Surrogate-model predictions

formula	method	remark	work of separation [J/m²]
film of BaPd(111) (Cmcm) on ScGe(001) (Cmcm)	surrogate r2SCAN+rVV10	-	1.63
film of Ni3C(10-14) (R-3c) on SmRh(110) (Pm-3m)	surrogate r2SCAN+rVV10	-	3.38
film of HoTl(100) (Pm-3m) on InBr(010) (Cmcm)	surrogate r2SCAN+rVV10	this method failed a lab check: work of separation	1.66
C2/m NbSb2(001) on Pbcn V2C(111)	surrogate r2SCAN+rVV10	-	3.44
film of Bi2S3(100) (Pnma) on Mg2Ge(110) (Fm-3m)	surrogate r2SCAN+rVV10	-	0.8
rock salt-structured NaCl(110) with an Al(111) overlayer	surrogate r2SCAN+rVV10	this method failed a lab check: a work of adhesion's change between two substrates	0.35
film of Au(111) (Fm-3m) on NiSi(111) (Pnma)	surrogate r2SCAN+rVV10	-	2.55
Pm-3m ScAl3(111) on Fddd Ag2SeO4(001)	surrogate r2SCAN+rVV10	this method failed a lab check: work of separation	5.14
I-42m Cu2HgSiTe4(001) on I4/mmm Bi2O2Se(101)	surrogate r2SCAN+rVV10	-	0.52
film of WC(10-11) (P-6m2) on Sr2Sn(001) (Pnma)	surrogate r2SCAN+rVV10	this method failed a lab check: work of separation	1.8
film of SrZn2As2(0001) (P-3m1) on InN(0001)A (P6_3mc)	surrogate r2SCAN+rVV10	-	1.84
film of Ni3S2(10-11) (R32) on LaTe(100) (Fm-3m)	surrogate r2SCAN+rVV10	-	1.57
F-43m ZnS(111)B on P-3m1 CaCd2As2(0001)	surrogate r2SCAN+rVV10	-	0.74
Fm-3m Ir(111) on P63/mmc Pt2Si3(10-10)	surrogate r2SCAN+rVV10	-	3.57
film of Dy(0001) (P6_3/mmc) on CoSi2(111) (Fm-3m)	surrogate r2SCAN+rVV10	-	3.89
film of CuScO2(11-20) (P6_3/mmc) on Ba2ZnO3(001) (C2/c)	surrogate r2SCAN+rVV10	-	1.46